Calculated results with some random noise added

At the approximate HSE06 level, the Sc_Hf-V_O complex in HfO2 (space group Pca21) shows a stabilization energy of the pair in Sc_Hf(0) + v_O(+2) → Sc_Hf–v_O(+2) of 0.62 eV.